crystal & symmetry & method & highest infrared intensity among the vibrational modes [km/mol] \\
\hline
Mg3NiO4 & R-3m & ML-r²SCAN & 2056 \\